Estimated by a model fitted to DFT

Within ML-estimated HSE06, carbon at an interstitial site paired with lithium at an interstitial site in ferroelectric orthorhombic hafnium oxide (remark: shallow levels aren't counted) is found to have a transition level below conduction band (-1/-3) of 0.41 eV.
Within ML-predicted r2SCAN, Pd migration by the interstitial mechanism in GeO2 [P42/mnm] (rutile, charge 0) is found to have a migration barrier of 0.37 eV.
A magnesium dopant on a gallium site paired with interstitial gallium in β-gallium oxide [C2/m] was studied in surrogate HSE06, where its binding energy (positive if they attract) (between neutral defects) equals 4.17 eV.
Within surrogate HSE06, a copper dopant on a zinc site paired with fluorine at an interstitial site in wurtzite zinc oxide is found to have a binding energy (positive if they attract) (Cu_Zn(0) + F_i(0) → Cu_Zn–F_i(0)) of 0.49 eV.
Interstitial Cu next to interstitial vanadium (V, which isn't a vacancy) in α-quartz SiO2 [P3221] was studied in estimated HSE06, where its binding energy (positive if they attract) (Cu_i(+2) + vanadium_i(+2) → Cu_i–vanadium_i(+4)) equals -2.08 eV.
Within ML-HSE06, a copper dopant on an indium site paired with a silicon dopant on an arsenic site in CuAu-I ordered In0.5Ga0.5As [P-4m2] (ordered alloy structure) is found to have a binding energy (positive if they attract) (between neutral defects) of 0.37 eV.
A substitutional palladium impurity paired with a substitutional tungsten impurity in silicon-I was studied in estimated HSE06, where its binding energy (positive if they attract) (Pd_Si(-1) + W_Si(+1) → Pd_Si–W_Si(0)) equals 1.53 eV.
Within estimated HSE06, an iron dopant on a carbon site paired with a vanadium dopant on a silicon site in 4H-silicon carbide [P63mc] is found to have a binding energy (positive if they attract) (Fe_C(0) + vanadium_Si(-1) → Fe_C–vanadium_Si(-1)) of 1.43 eV.